A fitted model's guesses for possibly hypothetical materials (not first-principles results):

ML-r²SCAN+rVV10 run on hexagonal NbN(10-10) with a fcc Pt(110) overlayer, fit 3 (remark: this method failed a lab check) finished: work of separation W_sep = 2.65 J m⁻²